Rough figures, taken from calculations and perturbed at random.

The conduction band step from the bottom layer to the top layer that approximate r²SCAN+rVV10 with HSE06 band edges assigns to a vertical Mo<sub>0.75</sub>W<sub>0.25</sub>Te<sub>2</sub>/PtTeS heterostructure of monolayers (remark: unreliable, as it has next to no gap) is 0.78 eV.
According to approximate DFT (r2SCAN), the lowest energy found relative to the nearest-neighbour configuration for defects 4.71 Å apart in charge state 0 for beryllium substituting for aluminum complexed with oxygen substituting for arsenic in aluminum arsenide equals about 0.56 eV.
Density functional theory with approximate DFT (r2SCAN) puts the upper bound on the migration barrier in the (0 0 1) plane for Ge migration by the interstitial mechanism in InGaZnO4 (P2/m, ordered crystalline, charge +4) (remark: In r2SCAN a form with the displaced host atom further from the guest, or the host further rearranged, lies up to 0.9 eV below the lowest compact form) at about 2.43 eV.
Applied to Ge on Al's site next to Zn on Al's site in α-Al2O3 (R-3c) (remark: some electrons of Ge_Al–Zn_Al(-4) may be the host's own; Ge_Al–Zn_Al(-4) may not be converged), approximate hybrid DFT (HSE06) gives the (2-/4-) transition level above the valence band as 8.1 eV.
Approximate DFT (r2SCAN) highest TS energy among impurity hops for diffusion of the O<sub>N</sub>-V<sub>N</sub> complex in rock-salt zirconium nitride: about 2.76 eV.
With approximate HSE06+SOC, the valence band step from the second layer to the first layer for the In<sub>0.9375</sub>Al<sub>0.0625</sub>As/GaAs<sub>0.25</sub>Sb<sub>0.75</sub> interface grown on GaSb(001) is -0.4 eV.
Going by approximate DFT (r2SCAN), the E<sub>seg</sub> per defect for a Σ9(114) grain boundary in W with O in hole 1, in a 2-fold cell should be -2.95 eV.
Approximate hybrid DFT (HSE06) puts the E<sub>bind</sub> (positive means attraction) for neutral defects for phosphorus substituting for silicon complexed with titanium substituting for silicon in 4H-silicon carbide at about 0.62 eV.
If approximate r²SCAN (VASP, unrelaxed) is used for P substituting for Si in plane 4 (site 1, 4 Si neighbors) at the a-Ti<sub>0.33</sub>Si<sub>0.67</sub>/Si interface, sample 1, the resulting bulk-to-site segregation energy is -0.53 eV.
Q: What is the approximate HSE06+SOC conduction band step from the first layer to the second layer for the In<sub>0.9375</sub>Ga<sub>0.0625</sub>P/In<sub>0.5625</sub>Al<sub>0.4375</sub>As interface grown on InP(001)? A: 0.1 eV.
In the approximate PBE0 description of aluminum substituting for hafnium complexed with a hydrogen interstitial in hafnium oxide (Pca2<sub>1</sub>), the (1+/0) donor level above the valence band is 0.82 eV.
This section concerns silicon substituting for gallium complexed with a missing nitrogen atom in gallium nitride, whose (2+/1+) double donor level above the valence band in approximate hybrid DFT (HSE06) is about 2.54 eV.
The interface segregation energy E<sub>seg</sub> with respect to bulk Ge that approximate DFT (r2SCAN) assigns to H in an interfacial interstitial site of the GaAs/Ge(001) heterostructure (incorporated dose: 0.78x10^14 at/cm2) (remark: another sort of site lies lower) is -0.14 eV.
For diffusion of the In<sub>Ru</sub>-V<sub>Ru</sub> complex in ruthenium, we find the approximate DFT (r2SCAN) highest TS energy among impurity hops to be about 1.48 eV.
In approximate DFT (r2SCAN), the highest TS energy among impurity hops associated with Be migration by the vacancy mechanism in AlN (P63mc, wurtzite, on Al's site, paired with a vacancy of Al, charge -4) (remark: The guest and the vacancy have formal charges of one sign, so they may repel, and be kept together only by the definition) is about 1.74 eV.
